Estimated by a model fitted to DFT

According to ML-estimated hybrid DFT (HSE06), the Sn_Zn-V_Zn associate in ZnSe (zinc selenide) has a binding energy E_b for Sn_Zn⁰ + V_Zn²⁻ -> (Sn_Zn–V_Zn)²⁻ (> 0 is attractive) of 0.33 eV. According to ML-estimated hybrid DFT (HSE06), the Si_In-Te_P associate in InP (indium phosphide) has a binding energy E_b for neutral pair from neutral constituents (> 0 is attractive) of -0.44 eV. According to surrogate hybrid DFT (HSE06), a complex of interstitial Cu and interstitial vanadium in monoclinic hafnia has a binding energy E_b for Cuᵢ⁺ + vanadiumᵢ⁰ -> (Cuᵢ–vanadiumᵢ)⁺ (> 0 is attractive) of 0.46 eV. At the ML-hybrid DFT (HSE06) level, the Ga_Zr-Feᵢ associate in monoclinic zirconium dioxide (space group P2₁/c, #14) shows a binding energy E_b for Ga_Zr⁻ + Feᵢ⁻ -> (Ga_Zr–Feᵢ)²⁻ (> 0 is attractive) of 0.55 eV. According to surrogate hybrid DFT (HSE06), interstitial F next to interstitial F in wurtzite ZnO (space group P63mc) has a binding energy E_b for neutral pair from neutral constituents (> 0 is attractive) of 1.67 eV. According to ML-hybrid DFT (HSE06), the Mn_Ga-O_P associate in GaP (gallium phosphide) has a binding energy E_b for Mn_Ga⁻ + O_P⁻ -> (Mn_Ga–O_P)²⁻ (> 0 is attractive) of 0.33 eV. According to ML-hybrid DFT (HSE06), the Sc_Ga-Cuᵢ associate in GaN (gallium nitride) has a binding energy E_b for Sc_Ga⁰ + Cuᵢ⁺ -> (Sc_Ga–Cuᵢ)⁺ (> 0 is attractive) of 0.32 eV. According to estimated hybrid DFT (HSE06), Cl on N's site next to O on N's site in wurtzite AlN (space group P63mc) has a binding energy E_b for neutral pair from neutral constituents (> 0 is attractive) of 1.09 eV. At the estimated hybrid DFT (HSE06) level, the As_Si-B_Si associate in Si (silicon) shows a binding energy E_b for Fermi energy at mid-gap (> 0 is attractive) of 0.37 eV. At the estimated hybrid DFT (HSE06) level, the Br_O-Ti_Al associate in sapphire (aluminum oxide) shows a binding energy E_b for Br_O⁺ + Ti_Al⁻ -> (Br_O–Ti_Al)⁰ (> 0 is attractive) of 1.04 eV. According to ML-estimated hybrid DFT (HSE06), the C_Zn-Nb_Zn associate in zinc-blende ZnS (space group F4̄3m, #216) has a binding energy E_b for Fermi energy at the valence band edge (> 0 is attractive) of -0.46 eV. According to ML-estimated hybrid DFT (HSE06), C on Sr's site next to Mg on Ti's site in tetragonal SrTiO3 (space group I4/mcm) has a binding energy E_b for C_Sr²⁺ + Mg_Ti²⁻ -> (C_Sr–Mg_Ti)⁰ (> 0 is attractive) of 0.64 eV.